ML-r2SCAN with HSE06 band edges predicts that a native O interstitial (Oᵢ) in magnesium ditantalate (MgTa₂O₆) (space group No. 136) (in the growth that favours it most) (remark: further charges may be stable) has a formation energy with Fermi level in mid gap of 2.9 eV.
ML-r2SCAN with HSE06 band edges gives a K-on-Ba substitution (K_Ba) in pabstite (BaO₉Si₃Sn) (in the growth that favours it most) (remark: further charges may be stable) a formation energy with Fermi level in mid gap of 0.2 eV.
an ML model of the study of a defect (r2SCAN, against HSE06's band edges) predicts that an interstitial Cu atom (Cuᵢ) in carborundum (SiC) (space group No. 216) (remark: further charges may be stable) has a defect's formation energy in mid-gap, under the growth that favours it of 4.5 eV.
an ML model of the study of a defect (r2SCAN, against HSE06's band edges, with one trapped carrier's self-interaction removed) gives an As-on-Ge substitution (As_Ge) in barium tetragermanate (BaGe₄O₉) (space group No. 150) (remark: further charges may be stable) a defect's formation energy in mid-gap, under the growth that favours it of -0.2 eV.
ML-r2SCAN with HSE06 band edges gives a N-on-O substitution (N_O) in BaGeO₆Te (space group No. 188) (in the growth that favours it most) (remark: further charges may be stable) a formation energy with Fermi level in mid gap of 4.2 eV.
ML-r2SCAN with HSE06 band edges gives a native Th interstitial (Thᵢ) in BaN₂Th (space group No. 166) (in the growth that favours it most) (remark: further charges may be stable) a formation energy with Fermi level in mid gap of 3.1 eV.
ML-r2SCAN with HSE06 band edges predicts that a native N interstitial (Nᵢ) in C₈H₁₇N₅O₂ (space group No. 2) (in the growth that favours it most) (remark: further charges may be stable) has a formation energy with Fermi level in mid gap of 3.1 eV.
ML-r2SCAN with HSE06 band edges gives an O monovacancy (V_O) in Ag₃Au₅Li₂Ni₂₀O₃₀ (space group No. 63) (in the growth that favours it most) (remark: further charges may be stable) a formation energy with Fermi level in mid gap of 2.0 eV.
ML-r2SCAN with HSE06 band edges predicts that Pd vacancy in La2PdPb15WS53 (space group Pnma) (in the growth that favours it most) (remark: further charges may be stable) has a formation energy with Fermi level in mid gap of 0.7 eV.
ML-r2SCAN with HSE06 band edges predicts that As on the K site (As_K) in AsKSr (space group No. 129) (in the growth that favours it most) (remark: further charges may be stable) has a formation energy with Fermi level in mid gap of 1.6 eV.
ML-r2SCAN with HSE06 band edges gives a N-on-O substitution (N_O) in zinc rhodate (ZnRh₂O₄) (space group No. 227) (in the growth that favours it most) (remark: further charges may be stable) a formation energy with Fermi level in mid gap of 2.1 eV.
an ML model of the study of a defect (r2SCAN+rVV10, against HSE06's band edges, with one trapped carrier's self-interaction removed) gives a Cl-on-Te substitution (Cl_Te) in GaITe (space group No. 62) (remark: further charges may be stable) a defect's formation energy in mid-gap, under the growth that favours it of 1.2 eV.
ML-r2SCAN with HSE06 band edges gives an Al-on-Zn substitution (Al_Zn) in ordered Mg₀.₇₅Zn₀.₂₅O (space group No. 123) (in the growth that favours it most) (remark: further charges may be stable) a formation energy with Fermi level in mid gap of -0.1 eV.
an ML model of the study of a defect (r2SCAN+rVV10, against HSE06's band edges) predicts that Cd on Sn's site in Sn2TeI2 (space group R-3m) (remark: further charges may be stable) has a defect's formation energy in mid-gap, under the growth that favours it of 0.1 eV.
an ML model of the study of a defect (r2SCAN, against HSE06's band edges) predicts that a N-on-O substitution (N_O) in barium hexatitanate (BaTi₆O₁₃) (space group No. 2) (remark: further charges may be stable) has a defect's formation energy in mid-gap, under the growth that favours it of 2.1 eV.
ML-r2SCAN with HSE06 band edges predicts that a native Zr interstitial (Zrᵢ) in Ba₂F₁₂PbZr (space group No. 148) (in the growth that favours it most) (remark: further charges may be stable) has a formation energy with Fermi level in mid gap of 1.5 eV.
ML-r2SCAN with HSE06 band edges gives a N-on-O substitution (N_O) in As₂MgO₄ (space group No. 135) (in the growth that favours it most) (remark: further charges may be stable) a formation energy with Fermi level in mid gap of 2.5 eV.
ML-r2SCAN+rVV10 with HSE06 band edges gives N on P's site in MgP2 (space group Pc) (in the growth that favours it most) (remark: further charges may be stable) a formation energy with Fermi level in mid gap of 1.6 eV.
an ML model of the study of a defect (r2SCAN, against HSE06's band edges) predicts that Pb on Bi's site in Ba2Bi2O5 (space group P21/c) (remark: further charges may be stable) has a defect's formation energy in mid-gap, under the growth that favours it of 0.2 eV.
an ML model of the study of a defect (r2SCAN+rVV10, against HSE06's band edges) gives a Ga-on-C substitution (Ga_C) in C₆H₄B₂N₂SeCl₆ (space group No. 15) (remark: further charges may be stable) a defect's formation energy in mid-gap, under the growth that favours it of 3.9 eV.
ML-r2SCAN with HSE06 band edges gives a Ba-on-Ca substitution (Ba_Ca) in Ca₂Li₄MgN₆Si₂ (space group No. 12) (in the growth that favours it most) (remark: further charges may be stable) a formation energy with Fermi level in mid gap of 1.6 eV.
ML-r2SCAN with HSE06 band edges predicts that C on the B site (C_B) in C₇H₁₅B₁₀N (space group No. 2) (in the growth that favours it most) (remark: further charges may be stable) has a formation energy with Fermi level in mid gap of 1.6 eV.
ML-r2SCAN with HSE06 band edges gives F on O's site in Li3VO4 (space group Pmn21) (in the growth that favours it most) (remark: further charges may be stable) a formation energy with Fermi level in mid gap of 0.5 eV.
ML-r2SCAN with HSE06 band edges gives Al on Mg's site in MgSe (space group Fm-3m) (in the growth that favours it most) (remark: further charges may be stable) a formation energy with Fermi level in mid gap of 0.2 eV.